Surrogate-model predictions

When Ca on Al's site next to P on Al's site in α-Al2O3 (space group R-3c) is calculated with estimated HSE06 (remark: shallow levels aren't counted), the transition level (-3/-5) above Ev is 7.72 eV.

We ran estimated HSE06 on a Ti(C)-Ti(Si) pair in 4H-silicon carbide and found that its Eb (neutral pair from neutral constituents, energy released on pairing) is 0.47 eV.

We ran ML-HSE06 on a Mo(Hf)-H(i) pair in monoclinic hafnia and found that its Eb (Mo(Hf)^+1 + H(i)^+1 -> (Mo(Hf)–H(i))^+2, energy released on pairing) is -0.19 eV.

We ran ML-estimated HSE06 on a F(N)-Ti(Ga) pair in gallium nitride (remark: shallow levels aren't counted) and found that its triple donor level (+3/+2) above Ev is 1.46 eV.

We ran estimated HSE06 on a Ga(O)-Na(Si) pair in zircon-type hafnium silicate and found that its Eb (n-type limit, EF = Ec, energy released on pairing) is -3.83 eV.

We ran ML-HSE06 on a Ti(Ge)-F(i) pair in quartz-type germania and found that its Eb (n-type limit, EF = Ec, energy released on pairing) is 0.44 eV.

We ran surrogate HSE06 on a Cd(Ga)-Cl(i) pair in CuAu-I ordered In0.5Ga0.5As (space group #115) (an ordered alloy) and found that its Eb (Cd(Ga)^-1 + Cl(i)^+1 -> (Cd(Ga)–Cl(i))^0, energy released on pairing) is 0.51 eV.

When Fe interstitial migration in β-gallium(III) oxide (q=0) is calculated with ML-estimated HSE06, the migration barrier is 0.23 eV.

We ran ML-predicted HSE06 on a Mg(Sn)-Fe(i) pair in tetragonal rutile tin dioxide and found that its Eb (n-type limit, EF = Ec, energy released on pairing) is 1.66 eV.

We ran ML-HSE06 on a Ba(Zr)-Hf(Zr) pair in monoclinic zirconium dioxide (space group #14) (remark: shallow levels aren't counted) and found that its transition level (0/-2) below Ec is 3.62 eV.

We ran estimated r²SCAN on Lu migration by the vacancy mechanism in ZnO (space group P63mc) (wurtzite, on Zn's site, paired with a vacancy of Zn, charge -1) and found that its migration barrier is 1.34 eV.

We ran ML-HSE06 on an Y(In)-Li(i) pair in indium phosphide and found that its Eb (Y(In)^0 + Li(i)^+1 -> (Y(In)–Li(i))^+1, energy released on pairing) is 0.06 eV.